These calculated values have been blurred a little, so none is exact.

We report the approximate HSE06 metastable transition level ε(+2/+3) measured down from the CBM for the complex formed by C at the O position and Li at the Ga position in monoclinic Ga₂O₃ as about 2.0 eV.
With exchange and correlation described by approximate HSE06, the metastable transition level ε(+3/+4) measured down from the CBM for the complex formed by C at the O position and W at the Hf position in monoclinic HfO₂ (P2₁/c) (remark: the host may rearrange around C_O–W_Hf(+4); C_O–W_Hf can rearrange into a lower defect) is 3.9 eV.
Modelling the complex formed by B at the Si position and C at the O position in alpha-quartz SiO₂ (remark: B_Si–C_O(+3) may not be converged; the host may rearrange around B_Si–C_O(+3)) with approximate HSE06, one finds that the metastable transition level ε(+2/+3) measured down from the CBM is about 5.4 eV.
What does approximate HSE06 give for the metastable transition level ε(+2/+3) measured down from the CBM of N vacancy in wurtzite GaN (P63mc)? 2.59 eV.
